Compound	Symmetry	Theory	Reflectance at 550 nm [%]
rhombohedral La₈Pb₃IrAu₄	R3̄m, #166	ML-r²SCAN	48.8
tetragonal Ti₂Ni₂SnSb	I4̄2d, #122	ML-r²SCAN	49.8
tetragonal Tb₃Ti₂Al₉CoAg₃	P4/m, #83	ML-r²SCAN	52.4
cubic Nb₂CoIr	Fm3̄m, #225	ML-r²SCAN	55.1
tetragonal Zr₈NP₃S₄	I4mm, #107	ML-r²SCAN	53.5
hexagonal Zr₆Al₃Zn₈Ga₂Cu₃	P6₃/mmc, #194	ML-r²SCAN	52.0
rhombohedral Bi₂AgAu₄Al	R3̄m, #166	ML-r²SCAN	71.6
CaRh6Sn6	Immm	ML-r²SCAN	50.5
Ni4Bi2Mo5Rh5	I4/mcm	ML-r²SCAN	63.6
Fe8RuIr2	Immm	ML-r²SCAN	54.9
hexagonal Ca₂Pt₃Si	P6₃/mmc, #194	ML-r²SCAN	53.2
tetragonal ScHfSb	I4/mmm, #139	ML-r²SCAN	40.8
monoclinic Ca₂La₃Ni₂	C2/m, #12	ML-r²SCAN	56.2
tetragonal Rh₄CuZn₅	P4/mmm, #123	ML-r²SCAN	54.7
Ca6La6Ni5Sn	P63/mmc	ML-r²SCAN	53.2
monoclinic CaLa₆Zn₂	C2/m, #12	ML-r²SCAN	67.8
orthorhombic V₅Rh₆Si	Immm, #71	ML-r²SCAN	61.6
rhombohedral Ti₃Ge₃Sb₂	R32, #155	ML-r²SCAN	54.3
orthorhombic Ti₂GaMn₄	Cmcm, #63	ML-r²SCAN	52.9
InGa4Sn	C2/m	ML-r²SCAN	77.5
trigonal Hf₅MgIn₄	P321, #150	ML-r²SCAN	49.3
tetragonal LaIrCuGe₂	I4̄m2, #119	ML-r²SCAN	41.1
hexagonal Ti₅Sn	P6̄2m, #189	ML-r²SCAN	56.4
tetragonal Sc₈V₃Si₄GeMo₄	I4/m, #87	ML-r²SCAN	52.3